Estimates for ideal, clean interfaces

## Sc2Te3(001) [Fddd] on HoAuSn(110) [F-43m]
estimated r2SCAN+rVV10 results
ideal work of separation (W_sep): 1.22 J m⁻²

## R-3m Sb2Te3(0001) on Cmc21 Ag5SbS4(010)
estimated r2SCAN+rVV10 results
ideal work of separation (W_sep): 0.27 J m⁻²